Surrogate-model predictions

## corundum (alumina), nitrogen–calcium defect pair ($\mathrm{N_{i}}$–$\mathrm{Ca_{Al}}$)
estimated HSE06 hybrid DFT results
binding energy (positive if they attract) (Ca_Al(-1) + N_i(+1) → Ca_Al–N_i(0)): 0.98 eV

## fluorite calcium fluoride, potassium–fluorine defect pair ($\mathrm{K_{i}}$–$\mathrm{F_{i}}$)
surrogate HSE06 hybrid DFT results
binding energy (positive if they attract) (F_i(0) + K_i(+1) → F_i–K_i(+1)): 0.21 eV

## diamond cubic Si (Fd-3m), Sb on Si's site next to interstitial Li
surrogate HSE06 hybrid DFT results
binding energy (positive if they attract) (between neutral defects): -0.1 eV

## InGaZnO$_4$ (IGZO) (P2/m, monoclinic), vacancy–beryllium defect pair ($\mathrm{V_{Zn}}$–$\mathrm{Be_{Zn}}$), atomically ordered alloy
ML-predicted HSE06 hybrid DFT results
binding energy (positive if they attract) (Be_Zn(0) + v_Zn(-1) → Be_Zn–v_Zn(-1)): 0.4 eV

## HfO$_2$ (hafnium oxide) (Pca2$_1$, orthorhombic), tantalum–phosphorus defect pair ($\mathrm{Ta_{Hf}}$–$\mathrm{P_{O}}$)
surrogate HSE06 hybrid DFT results
binding energy (positive if they attract) (P_O(+3) + Ta_Hf(+1) → P_O–Ta_Hf(+4)): -0.04 eV

## c-boron nitride, scandium–hafnium defect pair ($\mathrm{Sc_{B}}$–$\mathrm{Hf_{B}}$)
ML-estimated HSE06 hybrid DFT results
binding energy (positive if they attract) (Hf_B(-1) + Sc_B(0) → Hf_B–Sc_B(-1)): 0.92 eV

## wurtzite beryllium oxide, copper–boron defect pair ($\mathrm{Cu_{i}}$–$\mathrm{B_{Be}}$)
estimated HSE06 hybrid DFT results
binding energy (positive if they attract) (B_Be(-3) + Cu_i(-1) → B_Be–Cu_i(-4)): 2.24 eV

## AlN (aluminum nitride), nitrogen–magnesium defect pair ($\mathrm{N_{i}}$–$\mathrm{Mg_{Al}}$)
ML-HSE06 hybrid DFT results
binding energy (positive if they attract) (Mg_Al(-1) + N_i(-3) → Mg_Al–N_i(-4)): -1.18 eV

## beta-gallium oxide, vacancy–calcium defect pair ($\mathrm{V_{Ga}}$–$\mathrm{Ca_{Ga}}$)
ML-predicted HSE06 hybrid DFT results
binding energy (positive if they attract) (Ca_Ga(-1) + v_Ga(-3) → Ca_Ga–v_Ga(-4)): -0.66 eV

## wurtzite GaN (P63mc), Mg on Ga's site next to Nb on Ga's site
ML-predicted HSE06 hybrid DFT results
binding energy (positive if they attract) (between neutral defects): 3.19 eV

## InP (indium phosphide), beryllium–chlorine defect pair ($\mathrm{Be_{i}}$–$\mathrm{Cl_{P}}$)
estimated HSE06 hybrid DFT results
binding energy (positive if they attract) (between neutral defects): 0.76 eV

## rhombohedral lanthanum aluminate, strontium–indium defect pair ($\mathrm{Sr_{La}}$–$\mathrm{In_{La}}$)
ML-HSE06 hybrid DFT results
binding energy (positive if they attract) (In_La(+1) + Sr_La(0) → In_La–Sr_La(+1)): 0.34 eV

## tetragonal tin monoxide, sodium–cobalt defect pair ($\mathrm{Na_{i}}$–$\mathrm{Co_{i}}$)
estimated HSE06 hybrid DFT results
binding energy (positive if they attract) (Co_i(+1) + Na_i(+1) → Co_i–Na_i(+2)): -0.1 eV

## monoclinic ZrO2 (P21/c), vacancy of O next to interstitial Fe
estimated HSE06 hybrid DFT results
binding energy (positive if they attract) (v_O(+2) + Fe_i(+2) → v_O–Fe_i(+4)): -0.21 eV

## GaP (gallium phosphide), oxygen–lithium defect pair ($\mathrm{O_{i}}$–$\mathrm{Li_{i}}$)
estimated HSE06 hybrid DFT results
binding energy (positive if they attract) (Li_i(+1) + O_i(0) → Li_i–O_i(+1)): 0.32 eV

## hexagonal La2O3 (P-3m1), Ge on La's site next to Nb on La's site
surrogate HSE06 hybrid DFT results
binding energy (positive if they attract) (between neutral defects): 1.68 eV

## rutile GeO2 (P42/mnm), Ga on Ge's site next to interstitial Co
ML-predicted HSE06 hybrid DFT results
binding energy (positive if they attract) (Ga_Ge(-1) + Co_i(+1) → Ga_Ge–Co_i(0)): 0.6 eV

## Ge (germanium), manganese–hydrogen defect pair ($\mathrm{Mn_{i}}$–$\mathrm{H_{i}}$)
ML-HSE06 hybrid DFT results
binding energy (positive if they attract) (between neutral defects): 1.99 eV

## beta-Si3N4 (P63/m), vacancy of N next to interstitial Be
ML-HSE06 hybrid DFT results
binding energy (positive if they attract) (between neutral defects): 3.47 eV

## HfSiO4 (I41/amd), Mg on Si's site next to interstitial Hf
ML-HSE06 hybrid DFT results
binding energy (positive if they attract) (Mg_Si(-2) + Hf_i(0) → Mg_Si–Hf_i(-2)): 0.8 eV

## low quartz (silica), lithium–carbon defect pair ($\mathrm{Li_{i}}$–$\mathrm{C_{Si}}$)
estimated HSE06 hybrid DFT results
binding energy (positive if they attract) (C_Si(0) + Li_i(-1) → C_Si–Li_i(-1)): 2.17 eV

## 3C-silicon carbide, beryllium–boron defect pair ($\mathrm{Be_{C}}$–$\mathrm{B_{Si}}$)
ML-predicted HSE06 hybrid DFT results
binding energy (positive if they attract) (B_Si(-1) + Be_C(+1) → B_Si–Be_C(0)): 2.1 eV

## rutile titanium dioxide (P4$_2$/mnm, tetragonal), lithium–indium defect pair ($\mathrm{Li_{i}}$–$\mathrm{In_{Ti}}$)
ML-estimated HSE06 hybrid DFT results
binding energy (positive if they attract) (between neutral defects): 3.13 eV

## c-indium oxide, scandium–nitrogen defect pair ($\mathrm{Sc_{In}}$–$\mathrm{N_{O}}$)
ML-estimated HSE06 hybrid DFT results
binding energy (positive if they attract) (N_O(-1) + Sc_In(0) → N_O–Sc_In(-1)): -0.23 eV